Surrogate-model predictions

Within ML-estimated r²SCAN+rVV10, a cubic SrTl(100)/cubic V3Ge(100) stack is found to have an ideal work of separation (W_sep) of 2.1 J m⁻².
Within ML-estimated r²SCAN+rVV10, a cubic calcium selenide (100)/hexagonal SrAs(10-10) stack is found to have an ideal work of separation (W_sep) of 0.73 J m⁻².
a cubic LaMg3(110)/trigonal silica(10-10) stack was studied in ML-estimated r²SCAN+rVV10 (remark: this method failed a lab check: work of separation), where its ideal work of separation (W_sep) equals 3.07 J m⁻².
a hexagonal zirconium diboride (10-11)/tetragonal tungsten disilicide (001) stack was studied in ML-estimated r²SCAN+rVV10, where its ideal work of separation (W_sep) equals 3.46 J m⁻².
P6/mmm ZrB2(0001) on Fm-3m Ag(111) was studied in ML-estimated r²SCAN+rVV10, where its ideal work of separation (W_sep) equals 3.07 J m⁻².
Within ML-estimated r²SCAN+rVV10, a cubic HfMo2(110)/cubic tetrairon nitride (110) stack is found to have an ideal work of separation (W_sep) of 4.93 J m⁻².
a cubic palladium(110)/rhombohedral RbYS2(0001) stack was studied in ML-estimated r²SCAN+rVV10 (remark: this method failed a lab check: work of separation), where its ideal work of separation (W_sep) equals 0.38 J m⁻².
Within ML-estimated r²SCAN+rVV10, a hexagonal niobium nitride (10-10)/tantalum nitride (11-20) (P-62m) stack is found to have an ideal work of separation (W_sep) of 2.69 J m⁻².
Within ML-estimated r²SCAN+rVV10, a trigonal Co2AlSi2(11-20)/cubic ErMg(110) stack is found to have an ideal work of separation (W_sep) of 3.06 J m⁻².
Within ML-estimated r²SCAN+rVV10, an orthorhombic ZrPtGe(100)/cubic lanthanum dihydride (110) stack is found to have an ideal work of separation (W_sep) of 2.26 J m⁻².
Within ML-estimated r²SCAN+rVV10, a cubic BaNbO3(100)/cubic Pd13Te3(100) stack is found to have an ideal work of separation (W_sep) of 1.98 J m⁻².
Within ML-estimated r²SCAN+rVV10, a cerium(111)/hafnium oxide (110) (polar orthorhombic hafnia structure) stack (remark: this method failed a lab check: a work of adhesion's change between two substrates) is found to have a separation work of 2.03 J m⁻².
Within ML-estimated r²SCAN+rVV10, Fd-3m MgIn2S4(100) on P63mc GaN(11-20) is found to have an ideal work of separation (W_sep) of 0.89 J m⁻².
Within ML-estimated r²SCAN+rVV10, a hexagonal Ta5N6(0001)/cubic Co2FeAl(111) stack is found to have an ideal work of separation (W_sep) of 2.68 J m⁻².
Within ML-estimated r²SCAN+rVV10, a tetragonal nickel fluoride (100)/rhombohedral RbNdO2(10-14) stack is found to have an ideal work of separation (W_sep) of 0.69 J m⁻².
Within ML-estimated r²SCAN+rVV10, P-6m2 TaN(11-20) on Im-3m Nb(100) is found to have an ideal work of separation (W_sep) of 3.99 J m⁻².
a rhombohedral Ti5Al2C3(0001)/trigonal SrZn2P2(0001) stack was studied in ML-estimated r²SCAN+rVV10 (remark: this method failed a lab check: work of separation), where its ideal work of separation (W_sep) equals 2.78 J m⁻².
Within ML-estimated r²SCAN+rVV10, a tetragonal Mn2Au(001)/hexagonal trititanium aluminide (10-10) stack is found to have an ideal work of separation (W_sep) of 3.7 J m⁻².
Within ML-estimated r²SCAN+rVV10, a cubic calcium oxide (100)/cubic copper(I) chloride (100) stack is found to have an ideal work of separation (W_sep) of 0.64 J m⁻².
Within ML-estimated r²SCAN+rVV10, a tetragonal Mn2Au(103)/tetragonal tin(101) stack is found to have an ideal work of separation (W_sep) of 1.91 J m⁻².
a cubic aluminum antimonide (110)/tetragonal calcium chromate (100) stack was studied in ML-estimated r²SCAN+rVV10, where its ideal work of separation (W_sep) equals 0.94 J m⁻².
a tetragonal zirconium silicon sulfide (001)/tetragonal lanthanum oxyfluoride (100) stack was studied in ML-estimated r²SCAN+rVV10 (remark: this method failed a lab check: work of separation), where its ideal work of separation (W_sep) equals 0.52 J m⁻².
an yttrium(0001)/N-terminated tantalum nitride (0001) (tungsten carbide structure) stack was studied in ML-estimated r²SCAN+rVV10 (remark: this method has passed no lab check, and failed one on pairs that react), where its separation work equals 6.45 J m⁻².
Within ML-estimated r²SCAN+rVV10, Fm-3m Co2MnSi(111) on Cmcm InI(010) (remark: this method failed a lab check: work of separation) is found to have an ideal work of separation (W_sep) of 1.71 J m⁻².
a cubic YZn(110)/rhombohedral gallium fluoride (10-14) stack was studied in ML-estimated r²SCAN+rVV10 (remark: this method failed a lab check: work of separation), where its ideal work of separation (W_sep) equals 2.97 J m⁻².
Within ML-estimated r²SCAN+rVV10, a tetragonal molybdenum disilicide (101)/cubic rubidium oxide (111) stack (remark: this method failed a lab check: work of separation) is found to have an ideal work of separation (W_sep) of 0.81 J m⁻².
a cubic niobium(110)/rhombohedral barium hexafluorotitanate (11-20) stack was studied in ML-estimated r²SCAN+rVV10 (remark: this method failed a lab check: work of separation), where its ideal work of separation (W_sep) equals 0.81 J m⁻².
a tetragonal niobium arsenide (001)/hexagonal molybdenum mononitride (10-10) stack was studied in ML-estimated r²SCAN+rVV10, where its ideal work of separation (W_sep) equals 3.72 J m⁻².
a rhombohedral PdCoO2(0001)/cubic lead(100) stack was studied in ML-estimated r²SCAN+rVV10, where its ideal work of separation (W_sep) equals 3.16 J m⁻².
Within ML-estimated r²SCAN+rVV10, a cubic scandium dodecaboride (111)/hexagonal lead iodide (0001) [4H polytype] stack (remark: this method failed a lab check: work of separation) is found to have an ideal work of separation (W_sep) of 0.3 J m⁻².
Within ML-estimated r²SCAN+rVV10, a tetragonal indium(101)/cubic PrPt2(111) stack is found to have an ideal work of separation (W_sep) of 2.44 J m⁻².
a cubic LiGa(100)/rhombohedral SrSn2As2(0001) stack was studied in ML-estimated r²SCAN+rVV10, where its ideal work of separation (W_sep) equals 0.59 J m⁻².